At the ML-r2SCAN+U level, K2HoTlO4 in P31m shows an E_form of -2.14 eV atom⁻¹.